Estimates, from a fitted model

Columns: ML-estimated enthalpy of formation [eV/atom]; ML-estimated tensile modulus [GPa]; ML-estimated volume per atom V₀ [Å³/atom]; ML-estimated hardness [GPa]
TlC3 is 0.41, 94, 15.34, 4.92
Cd2O3 is -0.94, 101, 13.12, 4.34
Na4InBrCl6 is -1.86, 22.8, 25.4, 0.53
KCl0.4Br0.6 is -2.13, 21.0, 33.8, 0.082
Nd2ZrSiO7 is -3.71, 185, 13.09, 9.5
LiZnCl3 is -1.69, 26.0, 21.8, 0.85
Sm2ZnH8 is -0.46, 101, 10.00, 4.62
Cs2F17NbSb2 is -2.79, 20.4, 17.73, 1.36
Mn2In3Ga4Ni2Pt2 is -0.42, 129, 15.98, 4.77
Cs2WO4 is -2.35, 22.9, 23.1, 1.59
CoTe6S13 is -0.06, 31.3, 25.4, 1.27
TiBi (Pm-3m) is -0.35, 98, 23.4, 2.75
ReH4AsO4 is -1.00, 27.8, 11.68, 1.87
CI3 is 0.33, 13.8, 36.1, 0.86
Nd3Cu4Ge4Pt9C3 is -0.53, 144, 15.57, 5.2
Cs2LiGdCl6 (Fm-3m) is -2.48, 29.1, 29.1, 0.88
NaAgS is -0.70, 50.1, 20.1, 0.61
TcPbCl8 is -0.85, 16.8, 26.9, 0.84
PdCl4 (P2/c) is -0.41, 20.0, 24.4, 1.16
W0.86Nb0.14Se2 is -0.64, 83, 20.4, 3.99
KScH4 is -0.46, 50.1, 13.62, 1.89
NaAl2 is -0.03, 60, 20.9, 3.50
CoIr2 is 0.02, 424, 13.24, 2.71
Ho3PrO6 is -3.87, 176, 14.90, 8.2